Estimates from a network trained on simulations for known or invented materials (not simulated directly).

With ML-HSE, we obtain for orthorhombic AgNiSbS3 (P212121) an estimated energy band gap of 1.7 eV.